the actinium gallium nitride Ac2GaN3 (C2/c) was studied in ML-r2SCAN, where its mean lattice thermal conductivity with one isotope of each element at 300 K by the Boltzmann equation in r2SCAN equals 2.2 W/(m K).

Within ML-r2SCAN, Ra3YHO4 (Pnma) (temperature: 300 K) is found to have an isotopically pure lattice thermal conductivity of 1.5 W/(m K).

Within ML-r2SCAN+rVV10, the bismuth manganese sulfide Bi3MnS6 (P1) is found to have a mean lattice thermal conductivity with one isotope of each element at 300 K by the Boltzmann equation in r2SCAN of 0.9 W/(m K).

Within ML-r2SCAN+rVV10, Ba6Te5Se (C2/m) (temperature: 300 K) is found to have an isotopically pure lattice thermal conductivity of 5 W/(m K).